Formula; Symmetry; Theory; Predicted minimum direct band gap [eV]
trigonal BaBr12I2Zn4; P-3m1, no. 164; ML-r²SCAN; 1.60
orthorhombic AgBaPS4; Pnma, no. 62; ML-HSE; 3.07
monoclinic Cu3InSe4Ti; P2_1/m, no. 11; ML-r²SCAN; 1.47
orthorhombic Cu5RbS3; Pmma, no. 51; ML-r2SCAN+rVV10; 0.38
trigonal F6MnPdZn; P-31c, no. 163; ML-r2SCAN+U; 1.92
orthorhombic BrCl3Na10Sb2Se2Te6; Amm2, no. 38; ML-HSE; 1.53
KLaF4; Pnma; ML-HSE; 9.21
monoclinic CdF4Sn; C2/c, no. 15; ML-HSE; 3.87
Rb3Sr3U3Se2Br20; P-1; ML-HSE; 2.26
monoclinic AsBa2CuS; P2_1/m, no. 11; ML-r2SCAN+rVV10; 0.62
monoclinic AgGaI4In2; P2/m, no. 10; ML-r2SCAN+rVV10; 1.13
triclinic CaCoO6Sr2; P-1, no. 2; ML-r2SCAN+U; 0.67
orthorhombic AlSbSeTe3; Pbca, no. 61; ML-r2SCAN+rVV10; 0.86
triclinic Cs4P2PdS8; P-1, no. 2; ML-HSE; 3.05
trigonal CrH6K2Na; P-3m1, no. 164; ML-HSE; 4.67
monoclinic Be3Mg2Te5; P2_1, no. 4; ML-HSE; 3.18